# Estimates from a network trained on simulations (not simulated directly)

| Formula | Functional | Mass density (ρ) [g/cm3] |
|---|---|---|
| amorphous Si76Al17Ti7 oxide | an ML model of a learned potential | 2.3 |